| Compound | Symmetry | Case | Functional | Activation energy for migration [eV] |
|---|---|---|---|---|
| V$_2$CPt | P31c | vanadium vacancy hopping, path: the easiest | ML-r2SCAN on a learned potential's paths | 2.30 |
| MgBe3Se4 | P-43m | Mg migration by the interstitial mechanism, charge: 2, path: the easiest | ML-r2SCAN on a learned potential's paths | 0.57 |
| Ru7B3 | P63mc | Ru migration by the vacancy mechanism, path: the easiest | ML-r2SCAN on a learned potential's paths | 2.45 |
| SrPtO$_2$ | R-3m | O interstitial migration, path: the easiest | ML-r2SCAN+U on a learned potential's paths | 1.20 |
| Sr$_2$Ag$_2$TeSeF$_2$ | P4mm | Ag vacancy hopping, ion charge: 1, path: the easiest | ML-HSE06 on a learned potential's paths | 0.05 |
| NdCoSi$_2$ | Cmcm | Si vacancy hopping, path: the easiest | ML-r2SCAN on a learned potential's paths | 1.85 |
| BeZn$_7$O$_8$ | P3m1 | Be interstitial migration, ion charge: 2, path: the easiest | ML-r2SCAN on a learned potential's paths | 1.21 |
| MgZn$_3$TeS$_3$ | R3m | Zn vacancy hopping, ion charge: 2, path: the easiest | ML-HSE06 on a learned potential's paths | 0.98 |
| Mg$_3$In$_2$As$_4$ | C2/c | Mg vacancy hopping, ion charge: 2, path: the easiest | ML-r2SCAN+rVV10 on a learned potential's paths | 0.82 |
| AgAlTi$_2$O$_6$ | Cccm | Ag vacancy hopping, ion charge: 1, path: the easiest | ML-HSE06 on a learned potential's paths | 0.77 |
| Mg$_2$Co(PO$_4$)$_2$ | Cmc2$_1$ | Mg vacancy hopping, ion charge: 2, path: the easiest | ML-r2SCAN+U on a learned potential's paths | 1.49 |
| CoPdSn | P4/nmm | Co vacancy hopping, path: the easiest | ML-r2SCAN on a learned potential's paths | 1.28 |